# Values estimated by a neural network for possibly hypothetical materials (not first-principles results)

Calculations on Sb on the Sn site in PbSnO4 in #82 with an ML model of the study of a defect (r²SCAN+rVV10, against HSE06's band edges) (remark: further charges may be stable) yield a defect formation energy E_f (EF at midgap, most favorable chemical potentials) of -0.51 eV.
Calculations on Sm on the Sc site in Ba3Sc4O9 in #166 (at the chemical potential limit most favorable to the defect) with ML-r²SCAN with HSE06 band edges (remark: further charges may be stable) yield a defect formation energy E^f for a mid-gap Fermi level of 0.70 eV.